Estimates for ideal, clean interfaces

Sc(0001) on HfN(110) (rock salt structure) by ML-r²SCAN+rVV10 (remark: this method has passed no lab check, and failed one on pairs that react) → interfacial work of separation 3.88 J/m²
tetragonal FePt (101)/β-W (111) by ML-r²SCAN+rVV10 → interfacial work of separation 4.75 J/m²
bcc Mo (110)/orthorhombic Li$_2$PdO$_2$ (001) by ML-r²SCAN+rVV10 (remark: this method failed a lab check: work of separation) → interfacial work of separation 1.54 J/m²
P-3m1 HfTe2(0001) on Pbam Ti9Se2(100) by ML-r²SCAN+rVV10 → interfacial work of separation 1.6 J/m²